Output of a DFT surrogate (not calculations):

We ran ML-r2SCAN+rVV10 with HSE06 band edges on Sm on K's site in K2Te (space group Fm-3m) (remark: further charges may be stable; 4f levels left out) and found that its transition level above valence band (+1/0) is 2.77 eV.
When P6₃/mmc Ru (0001) with a P6₃/mmc MoS₂ (0001) overlayer, lattice match 3 is calculated with ML-r2SCAN+rVV10 (remark: this method failed a lab check), the work of separation is 1.64 J/m².